Machine-learning estimates, not calculations

| compound | space group | case | functional | remark | result |
|---|---|---|---|---|---|
| wurtzite GaN | - | Se on N's site next to interstitial H | ML-predicted HSE06 | - | reaction energy gain for Se_N(+1) + H_i(+1) → Se_N–H_i(+2) -0.51 eV |
| m-HfO2 | - | pair made of interstitial vanadium and an aluminum substitutional on hafnium | estimated hybrid DFT (HSE06) | shallow levels aren't counted | (-/0) thermodynamic transition level below the conduction band edge 1.29 eV |
| zinc-blende GaSb | - | Co(i)^0 | ML-r2SCAN | - | migration barrier 0.25 eV |
| beta-Ga2O3 | C2/m | lutetium in place of one gallium atom beside boron substituting for gallium | ML-estimated HSE06 | - | fixed-charge binding energy (q = +1) 0.38 eV |
| α-Al2O3 | - | nearest-neighbor pair of a sodium interstitial and a beryllium atom at an interstitial site | estimated HSE06 | - | pair binding energy for a Fermi level at the conduction band's bottom 0.91 eV |
| SiC | - | interstitial Ti with charge 0, 4H | estimated r2SCAN | - | migration enthalpy 2.47 eV |
| zinc-blende ZnS | - | Ge_int in the +1 charge state | ML-r2SCAN | - | long-range migration barrier 0.74 eV |
| diamond | - | Al in place of one C atom paired with a F interstitial | ML-predicted HSE06 | - | complex binding energy, Al_C(-1) + F_i(-1) → Al_C–F_i(-2) -0.97 eV |